Estimated by a model fitted to DFT

Within ML-r2SCAN+rVV10, a film of CrB-type tantalum monoboride (001) on PbFCl-type barium hydride chloride (101) (remark: this method failed a lab check: work of separation) is found to have a work per unit area to separate the interface into two free surfaces of 1.33 J m⁻².
Within ML-r2SCAN+rVV10, Fm-3m Au(111) on Pnma SrCO3(101) (remark: this method failed a lab check: work of separation) is found to have a work per unit area to separate the interface into two free surfaces of 0.49 J m⁻².